Machine-learning estimates, not calculations

surrogate r2SCAN+rVV10 run on KBr (100)/InGaAs2 (100) [zincblende (110)] finished: work of separation = 0.24 J/m²
surrogate r2SCAN+rVV10 run on P213 ZrOS(110) on F-43m BAs(110) finished: work of separation = 1.11 J/m²
surrogate r2SCAN+rVV10 run on NbB2 (0001)/PrH2 (111) finished: work of separation = 2.92 J/m²
surrogate r2SCAN+rVV10 run on Pnma Ni3B(010) on Fm-3m La(100) finished: work of separation = 3.91 J/m²
surrogate r2SCAN+rVV10 run on Fd-3m ZrW2(111) on Fm-3m Pd(111) finished: work of separation = 5.56 J/m²
surrogate r2SCAN+rVV10 run on ZrRu (111)/Ti3SiC2 (0001) finished: work of separation = 4.78 J/m²
surrogate r2SCAN+rVV10 run on Pb(111) on Sn-ended Zr2SnC(0001) (211 MAX structure) (remark: this method has passed no lab check, and failed one on pairs that react) finished: work of separation = 1.55 J/m²
surrogate r2SCAN+rVV10 run on LaRh2 (111)/HfMo2 (111) finished: work of separation = 4.86 J/m²
surrogate r2SCAN+rVV10 run on VB2 (10-11)/LaCu2 (10-10) finished: work of separation = 3.17 J/m²
surrogate r2SCAN+rVV10 run on RbLuO2 (10-14)/Ag2ZnSiS4 (010) finished: work of separation = 0.65 J/m²
surrogate r2SCAN+rVV10 run on LaSn3 (111)/Ba2NF (01-12) (remark: this method failed a lab check: work of separation) finished: work of separation = 0.51 J/m²
surrogate r2SCAN+rVV10 run on ScAlN2 (110) [wurtzite (10-10)]/TlBr (110) finished: work of separation = 0.93 J/m²
surrogate r2SCAN+rVV10 run on Ti3AlC2 (0001)/Nb3Au (100) finished: work of separation = 4.33 J/m²
surrogate r2SCAN+rVV10 run on YNiSb (110)/VFeSb (110) finished: work of separation = 2.31 J/m²
surrogate r2SCAN+rVV10 run on MgH2 (100)/LiTaO3 (11-20) finished: work of separation = 2.09 J/m²
surrogate r2SCAN+rVV10 run on I4/mmm BaO2(110) on C2/m HgCdO2(100) finished: work of separation = 0.63 J/m²
surrogate r2SCAN+rVV10 run on AuSn (0001)/BaMg2Bi2 (0001) (remark: this method failed a lab check: work of separation) finished: work of separation = 1.48 J/m²
surrogate r2SCAN+rVV10 run on Ta(110) on TiSi2(001) (C54 structure) (remark: this method has passed no lab check, and failed one on pairs that react) finished: work of separation = 4.71 J/m²
surrogate r2SCAN+rVV10 run on NbPd3 (001)/Nb2C (100) finished: work of separation = 4.11 J/m²
surrogate r2SCAN+rVV10 run on ZrRu (100)/Mo (100) finished: work of separation = 6.7 J/m²
surrogate r2SCAN+rVV10 run on β-Co (110)/GeF2 (101) (remark: this method failed a lab check: work of separation) finished: work of separation = 1.51 J/m²
surrogate r2SCAN+rVV10 run on Fm-3m AcH2(110) on P4/nmm PbClF(001) (remark: this method failed a lab check: work of separation) finished: work of separation = 0.69 J/m²
surrogate r2SCAN+rVV10 run on LaN (100)/CuScO2 (11-20) finished: work of separation = 1.09 J/m²
surrogate r2SCAN+rVV10 run on Ba2ZnAs2 (010)/NaH (100) finished: work of separation = 0.35 J/m²
surrogate r2SCAN+rVV10 run on PdHg (111)/Ru2B3 (10-10) finished: work of separation = 2.94 J/m²
surrogate r2SCAN+rVV10 run on FeAl6 (001)/TiTc (111) finished: work of separation = 4.82 J/m²
surrogate r2SCAN+rVV10 run on Fe3Si (111)/Gd2BiO2 (101) finished: work of separation = 2.44 J/m²
surrogate r2SCAN+rVV10 run on HfIr3 (100)/NbGa3 (001) finished: work of separation = 5.73 J/m²
surrogate r2SCAN+rVV10 run on ScPd3 (110)/Mg (0001) finished: work of separation = 3.24 J/m²
surrogate r2SCAN+rVV10 run on VC (110) with a Li (110) overlayer (remark: this method has passed no lab check, and failed one on pairs that react) finished: work of separation = 2.92 J/m²
surrogate r2SCAN+rVV10 run on AgAlO2 (10-10)/Ba2CaWO6 (001) finished: work of separation = 0.68 J/m²
surrogate r2SCAN+rVV10 run on Ag (100)/NbB (010) finished: work of separation = 2.81 J/m²